Inset: FeTiGe; ML-estimated thermal conductivity = 1.87 W/m·K.
The ML-estimated high-frequency dielectric constant of Tl₂Sn₄HgBr₁₂ is of order 5.2.
Bear in mind that KBaCl₃ has an ML-estimated band gap of 8.37 eV.
In what follows, the ML-estimated volume per atom V₀ of As3H8RbS15Zn3 is taken as 20 Å³.
OK so Eu₀.₉₇Ba₀.₀₃Te has an ML-estimated band gap energy of 2.04 electronvolts.
In the case of NdLuCr₂Se₂O₄, the room-temperature ML-estimated Debye temperature is 340 K.
This thesis concerns KTa(MnO3)3, which has an ML-estimated highest zone-centre phonon frequency of 1009 cm^-1.
<!-- Cu₃NbS₃.₅Se₀.₅ ML-estimated thermal conductivity: 2.62 W/(m K) -->
The ML-estimated total thermal conductivity of Mn₃Ge₂Te₆ at room temperature is 4.0 W/m·K.
Moreover, ZnCu₀.₇₉Ag₁.₂₁SnS₄ has an ML-estimated band gap of 1.83 electron volts.
Figure 3. Structure of PtSe₂Cl, whose ML-estimated highest optical phonon frequency is 369 cm⁻¹.